Formula; Symmetry; Functional; P-wave velocity V_P [km s⁻¹]
Na3Ga3O5(OH)2; Pnma, orthorhombic; ML-DFT (r2SCAN); 5.83